Estimated by a model fitted to DFT

[ML-r2SCAN] CaF2 (Fm-3m, #225), migration of the Ge(Ca)–V(Ca) pair, fluorite-type, neutral charge state: migration barrier = 2.03 eV
[ML-estimated HSE06] Y2O3 (Ia-3, #206), migration of the S(O)–V(O) pair, bixbyite, neutral charge state: migration barrier = 2.88 eV
[ML-r2SCAN] GaP (F-43m, #216), Ru hopping between interstitial positions, zinc-blende, neutral charge state: migration barrier = 0.89 eV
[estimated r2SCAN] GeO2 (P42/mnm, #136), migration of the S(O)–V(O) pair, rutile, neutral charge state: migration barrier = 3.6 eV
[ML-estimated r2SCAN] LaAlO3 (R-3c), Sn migration by the interstitial mechanism, rhombohedral, charge 0: migration barrier = 1.05 eV
[ML-predicted r2SCAN] BeO (P63mc, #186), Fe hopping between interstitial positions, wurtzite, 1+ charge state: migration barrier = 0.85 eV
[ML-predicted HSE06] Ge (Fd-3m, #227), migration of the Cr(Ge)–V(Ge) pair, diamond-cubic, 1- charge state: migration barrier = 1.03 eV
[surrogate HSE06] SiC (F-43m), As migration by the vacancy mechanism, 3C, on C's site, paired with a vacancy of C, charge +1: migration barrier = 5.46 eV
[ML-estimated HSE06] ZrO2 (P42/nmc, #137), migration of the Ta(Zr)–V(Zr) pair, tetragonal, 3- charge state: migration barrier = 3.46 eV
[ML-r2SCAN] ZrN (Fm-3m, #225), migration of the Ru(Zr)–V(Zr) pair, rock-salt: migration barrier = 3.76 eV
[surrogate r2SCAN] GaAs (F-43m, #216), W hopping between interstitial positions, zinc-blende, 1+ charge state: migration barrier = 1 eV
[surrogate r2SCAN] Ni (Fm-3m), K migration by the vacancy mechanism, fcc, on Ni's site, paired with a vacancy of Ni: migration barrier = 1.65 eV
[surrogate r2SCAN] SnO2 (P42/mnm), Hf migration by the interstitial mechanism, rutile, charge +3: migration barrier = 1.21 eV
[estimated r2SCAN] TiO2 (I41/amd, #141), Ta hopping between interstitial positions, anatase, 3+ charge state: migration barrier = 1.7 eV
[ML-estimated r2SCAN] TiSi2 (Fddd, #70), migration of the B(Ti)–V(Ti) pair, C54: migration barrier = 3.32 eV
[ML-estimated r2SCAN] Sc2O3 (Ia-3, #206), Cu hopping between interstitial positions, bixbyite, 2+ charge state: migration barrier = 1.15 eV
[ML-r2SCAN] La2O3 (P-3m1, #164), migration of the As(O)–V(O) pair, hexagonal, 1+ charge state: migration barrier = 1.25 eV
[ML-HSE06] BAs (F-43m, #216), migration of the Ni(B)–V(B) pair, zinc-blende, neutral charge state: migration barrier = 3.42 eV
[surrogate HSE06] InGaZnO4 (P2/m, #10), Ar hopping between interstitial positions, ordered crystalline, neutral charge state: migration barrier = 1.05 eV
[estimated HSE06] MoS2 (P63/mmc, #194), Ca hopping between interstitial positions, bulk 2H, 2+ charge state: migration barrier = 1.35 eV
[ML-predicted r2SCAN] TaN (P-6m2, #187), migration of the F(Ta)–V(Ta) pair, WC-type: migration barrier = 3.78 eV
[ML-HSE06] In2O3 (Ia-3), Ge migration by the interstitial mechanism, bixbyite, charge +4: migration barrier = 1.48 eV
[estimated r2SCAN] Cu2O (Pn-3m, #224), Si hopping between interstitial positions, cuprite, 4+ charge state: migration barrier = 1.25 eV
[surrogate r2SCAN] ZnSe (F-43m), Ta migration by the interstitial mechanism, zinc-blende, charge +2: migration barrier = 1.38 eV